| Crystal | Space group | Theory | Remark | Estimated band gap [eV] |
|---|---|---|---|---|
| Mg2AlSbO6 | R3 | ML-HSE06 | - | 5.29 |
| orthorhombic AuV<sub>3</sub>O<sub>8</sub> | C222<sub>1</sub>, #20 | ML-HSE06 | - | 1.91 |
| rhombohedral Rb<sub>3</sub>ZrBi<sub>3</sub>S<sub>8</sub> | R-3m, #166 | ML-HSE06 | - | 2.44 |
| monoclinic K<sub>3</sub>NaTi<sub>2</sub>O<sub>6</sub> | P2<sub>1</sub>/c, #14 | an ML model of an optimally tuned hybrid with spin-orbit coupling | - | 7.03 |
| rhombohedral MgInGa<sub>3</sub>As<sub>4</sub>Se | R3m, #160 | ML-HSE06 | - | 1.09 |
| tetragonal SrPtSi<sub>4</sub>O<sub>10</sub> | P4/ncc, #130 | ML-HSE06 | - | 4.43 |
| Lu3Zn2In3Cu6Hg4Te18 | P21/c | ML-G0W0 with spin-orbit coupling | - | 0.83 |
| Tm3O4F | R-3m | ML-DD-r²SCANH | 4f levels left out | 7.30 |
| KLaCeH9IrPt | P63/mmc | ML-HSE06 | - | 0.73 |
| Ni4SiO6 | Pmma | ML-HSE06 | - | 4.25 |
| orthorhombic Ba<sub>2</sub>ZnO<sub>3</sub> | Immm, #71 | ML-HSE06 | - | 2.52 |
| cubic TlLaTe<sub>2</sub> | Fm-3m, #225 | ML-HSE06 | - | 1.23 |
| orthorhombic Au<sub>2</sub>GeSe<sub>3</sub> | Imm2, #44 | ML-HSE06 | - | 0.00 |
| triclinic C<sub>20</sub>H<sub>18</sub>CaN<sub>2</sub>O<sub>10</sub> | P-1, #2 | ML-HSE06 | - | 3.49 |
| cubic Ra<sub>16</sub>GdIn<sub>7</sub>Ru<sub>8</sub>O<sub>48</sub> | Fm-3m, #225 | ML-HSE06 | - | 2.28 |
| Ca9BeAlIn7SiP16 | P21/c | ML-G0W0 with spin-orbit coupling | - | 1.97 |
| InHfPSe6 | P21/c | an ML model of an optimally tuned hybrid with spin-orbit coupling | - | 2.02 |
| monoclinic Y<sub>3</sub>SnSi<sub>4</sub>O<sub>13</sub>N | C2/m, #12 | ML-HSE06 | - | 4.90 |
| triclinic C<sub>7</sub>H<sub>5</sub>ON | P-1, #2 | ML-HSE06 | - | 3.43 |
| Cs3Co(NO2)6 | Fm-3 | ML-HSE06 | - | 4.43 |
| monoclinic La<sub>2</sub>NpNbO<sub>8</sub> | C2, #5 | ML-HSE06 | - | 2.92 |
| monoclinic KMoO<sub>3</sub>(OH) | P2<sub>1</sub>/c, #14 | ML-HSE06 | - | 5.54 |
| orthorhombic Ca<sub>4</sub>Si<sub>3</sub>Ge<sub>3</sub>O<sub>16</sub> | Fdd2, #43 | ML-HSEsol | - | 5.93 |
| Y4Sn4Te7Se7 | P21/c | ML-HSE06 | - | 0.83 |
| NbSeI | R3m | ML-HSE06 | - | 1.10 |
| orthorhombic CeZrNbSbO<sub>8</sub> | C222<sub>1</sub>, #20 | ML-HSE06 | - | 1.81 |
| hexagonal RbTaW<sub>6</sub>S<sub>14</sub> | P-6, #174 | ML-HSE06 | - | 2.17 |
| C6H4Ag2N2O2 | Ama2 | ML-HSE06 | - | 3.13 |
| tetragonal RuGa<sub>5</sub>Sn<sub>4</sub> | P4/mmm, #123 | ML-HSE06 | - | 0.00 |
| BaCuFeSe3 | No. 11 | ML-HSE06 | - | 0.94 |
| monoclinic V<sub>2</sub>Cd<sub>3</sub>Cu<sub>6</sub>P<sub>4</sub>O<sub>24</sub> | P2<sub>1</sub>/c, #14 | ML-PBE0 | - | 4.42 |
| Zr(C2O4)(OH)2 | C2/c | ML-HSE06 | - | 5.07 |